ML-r2SCAN+rVV10 gives AuGa3O6 (space group P2/m) an E_form of -1.61 eV atom⁻¹.

ML-r²SCAN predicts that hexagonal Be₄₈Al₁₂Re₃IrRh₁₂ (space group P6₃mc, no. 186) has an E_form of -0.49 eV atom⁻¹.